Machine-learning estimates, not calculations

Calculations on a hafnium monovacancy complexed with arsenic incorporated on the hafnium sublattice in baddeleyite-type hafnia with surrogate DFT-HSE06 yield a binding energy (positive if they attract) (Fermi level at the host's own trapped hole's level) of -0.18 eV. With ML-DFT-r2SCAN, we obtain for interstitial calcium diffusion in 3C-silicon carbide (q=+2) a migration barrier of 2.27 eV.